Values estimated by a neural network for possibly hypothetical materials

Calculations on Rb<sub>2</sub>BaSn<sub>2</sub>Se<sub>4</sub> (C2/m) with ML-r²SCAN+rVV10 yield a conduction-band effective mass of 0.4 m₀.
Calculations on BaAsS<sub>2</sub> (C2) with ML-r²SCAN+rVV10 yield a conduction-band effective mass of 0.6 m₀.
With ML-r²SCAN+rVV10, we obtain for AlTi<sub>4</sub>Ge<sub>2</sub>AsO<sub>16</sub> (Cmmm) a conduction-band effective mass of 1.1 m₀.
With ML-r²SCAN+rVV10, we obtain for BaSr<sub>3</sub>P<sub>4</sub>H<sub>4</sub> (C2/m) a conduction-band effective mass of 0.6 m₀.